# Estimates from a network trained on simulations (not calculations)

ML-r2SCAN gives Ti2Rh3Sn5 in Cmc21 an electron-phonon resistivity at 300 K of 97 μΩ cm.